Learned estimates of DFT results for materials that may not exist

With ML-r2SCAN with HSE06 band edges, we obtain for a NbCr2/GaN(10-10) stack (remark: this method failed a lab check) an n-SBH of 0.71 eV.
With ML-r2SCAN with HSE06 band edges, we obtain for Ti2Pd on BeTe(001) (remark: this method failed a lab check) an n-SBH of 1.73 eV.
Calculations on an ErAs/ZnO(000-1) stack with ML-r2SCAN with HSE06 band edges (remark: this method failed a lab check; 4f levels left out) yield an n-SBH of 0.30 eV.
With ML-r2SCAN with HSE06 band edges, we obtain for a VB/Ge(111) stack (remark: this method failed a lab check) an n-SBH of 0.63 eV.
With ML-r2SCAN with HSE06 band edges, we obtain for a Ti3Au/GaN(0001) stack (remark: this method failed a lab check) an n-SBH of 0.53 eV.
With ML-r2SCAN with HSE06 band edges, we obtain for Zr5Pb3 on c-BN(001) (remark: this method failed a lab check) an n-SBH of 3.04 eV.
Calculations on Mo5Si3 on InGaP2(110) with ML-r2SCAN with HSE06 band edges (remark: this method failed a lab check) yield an n-SBH of 0.76 eV.
Calculations on Ca2In on O-terminated diamond(111) with ML-r2SCAN with HSE06 band edges (remark: this method failed a lab check) yield an n-SBH of 4.45 eV.